Machine-learning estimates for real and hypothetical materials

Task: estimate the ML-HSE06 result for Y(SeO3)F in P21/c.
Answer: ε_inf 3.22

Q: What does ML-HSE06, on the structure from r2SCAN+U give for Hg2Ti2SnO8 in C2/m?
A: The ε_inf is 4.74.

Q: What does ML-HSE06 give for ScVO3 in Pnma?
A: The ε_inf is 5.00.

Q: What does ML-HSE06 give for Sr2Sm2O5 in Cmcm?
A: The ε_inf is 3.62.

Q: What does ML-r2SCAN give for CsTl2Cr15S24 in P-1?
A: The ε_elec from r2SCAN is 8.9.

Q: What does ML-r2SCAN give for Tl3BaHgTa3O14 in R-3m?
A: The ε_elec from r2SCAN is 6.19.

Q: What does ML-HSE06 give for Ba3WO5Cl2 in Pc?
A: The ε_inf is 3.22.

Q: What does ML-r2SCAN and r2SCAN+rVV10 give for C6I10N4O8Te2Zn in P-1?
A: The ε_inf is 4.58.